Estimates, from a fitted model

Table. ML-estimated forbidden gap [eV].
Ca5Ge2As6 = 0.85
Ta$_{0.5}$Se$_2$P$_{0.5}$ = 1.20
Er$_2$WO$_6$ = 3.86
Ba2Ca2Bi4O10 = 2.99
TlIn$_5$Te$_8$ = 1.06
B0.2Sb0.8OF = 4.13
LaSbSe$_2$Br$_2$ = 1.91
K$_6$Te$_2$W$_3$Cl$_{26}$ = 2.14